Surrogate-model predictions

According to ML-HSE06, K on Ge's site next to Zr on Ge's site in alpha-quartz GeO2 (space group P3121) has an energy released by the reaction K_Ge(-1) + Zr_Ge(0) → K_Ge–Zr_Ge(-1) of 0.91 eV.
According to estimated HSE06, a nearest-neighbor pair of interstitial sodium and titanium replacing a scandium atom in bixbyite Sc2O3 has a binding energy, neutral complex from neutral partners of 1.25 eV.
According to estimated HSE06, P on Hf's site next to Y on Hf's site in monoclinic HfO2 has a fixed-charge binding energy (q = +1) of 0.72 eV.
At the estimated HSE06 level, Br on Se's site next to S on Se's site in zinc-blende ZnSe (space group F-43m) shows a binding energy at E_F = the conduction band's bottom of 0.06 eV.